ML-r2SCAN meta-GGA predicts that TiCo2 (Fd-3m) (remark: without LO-TO splitting) has a highest zone-center phonon of 377 cm-1.
ML-r2SCANh predicts that LiNbWO6 (P1) (remark: without LO-TO splitting) has a highest zone-center phonon of 982 cm-1.